Estimated by a model fitted to DFT

| Crystal | Theory | Remark | Interfacial work of separation [J m-2] |
|---|---|---|---|
| TaN (101̄1) [P6̄m2]/cubic MgO (100) stack | estimated r2SCAN+rVV10 | this method failed a lab check: work of separation | 1.01 |
| orthorhombic CoAsS (120)/rhombohedral CaSnO₃ (011̄2) stack | estimated r2SCAN+rVV10 | - | 0.79 |
| hexagonal Nb₄AlC₃ (0001)/cubic PrPt₂ (110) stack | estimated r2SCAN+rVV10 | - | 3.91 |
| orthorhombic ZrSi₂ (021)/cubic HfRu (110) stack | estimated r2SCAN+rVV10 | - | 3.64 |